Fr6Hf2O7 in P-1, triclinic | ML-r²SCAN | r2SCAN electronic dielectric constant 3.2
K2NiO4 in I41/a | ML-HSE06 | high-frequency dielectric constant 3.3
SbGaHfO6 in I41/acd | ML-HSE06 | high-frequency dielectric constant 3.9
In8B3As4PN6 in Cmcm, orthorhombic | ML-r²SCAN | r2SCAN electronic dielectric constant 9